A fitted model's guesses:

At the ML-r2SCAN meta-GGA level, tetragonal Ti3Cu4In [P4/mmm, no. 123] shows a bulk modulus B of 133 GPa.
At the ML-DFT (PBEsol) level, YHf3Ge7Pd [P-3m1] shows an electrical resistivity at 300 K of 38.4 μΩ-cm.
According to ML-r2SCAN+U, monoclinic NaFeMoO4Cl [P2_1/m, no. 11] has an average electron effective mass of 4.6 m₀.
According to ML-r2SCAN with HSE06 band edges, Rb on K's site in RbK3P2O7 [C2221] (remark: further charges may be stable) has a (0/+) donor level above the valence band of 1.07 eV.